Approximate values: calculated results with some random noise added.

For the Σ5(310) GB of Mo with C replacing Mo at the compressed site and N and O interstitials at sites 1 and 2 respectively, the approximate r2SCAN grain boundary segregation energy per defect is -1.53 eV.
This section concerns a Σ3(111) grain boundary in Ir with H at interstitial site 1, whose grain boundary segregation energy per defect in approximate r2SCAN (Ansatz, relaxing) is -0.6 eV.
For the Σ13(510) GB of Mo (one V_Mo each at the loosely and tightly packed sites), approximate r2SCAN gives the grain boundary segregation energy per defect as about -2.9 eV.
The approximate r2SCAN (Ansatz, relaxing) result for the grain boundary segregation energy per defect of a Σ9(114) W grain boundary with C segregated to interstitial position 1 in a supercell of 2 GB unit cells is -2.89 eV.
Approximate LDA (Quantum ESPRESSO, on a learned potential's structure, mesh ang: 32) puts the grain boundary segregation energy per defect for a (10$\bar{1}$3) grain boundary in ruthenium with sulfur replacing the host atom at the more open site at about -1.1 eV.
What does approximate LDA (VASP, mesh ang: 32) give for the grain boundary segregation energy per defect of the C-decorated Σ3(111) boundary in Co (interstitial position 1, 4× supercell)? about 0.01 eV.
Q: What is the approximate r2SCAN (VASP, on a learned potential's structure, cutoff ev: 450, grain ang: 14, mesh ang: 45, relaxed ang: 10, semicore: True) grain boundary segregation energy per defect for a Σ11(332) grain boundary in Mo with substitutional O at the loose site and substitutional S at the tight site? A: -1.77 eV.
